Surrogate-model predictions

cubic Si [Fd-3m, No. 227], As–vacancy pair moving on the Si sublattice, diamond-cubic, charge state +1 | ML-estimated DFT-HSE06 | migration barrier: 1.15 eV
hexagonal SiC [P63mc, No. 186], As–vacancy pair moving on the C sublattice, 4H, charge state +1 | estimated DFT-HSE06 | migration barrier: 5.46 eV